Surrogate-model predictions

## monoclinic HfO2 in P21/c, P on the Hf sublattice adjacent to the F_i defect
ML-estimated HSE06 results
remark: shallow levels aren't counted
thermodynamic 0/-2 level above the valence band: 4.3 eV

## 4H-SiC, first-neighbour pair formed by one Ti atom in place of a host Si atom and the C interstitial
ML-estimated HSE06 results
remark: shallow levels aren't counted
-1/-2 charge-state transition energy above the VBM: 2.74 eV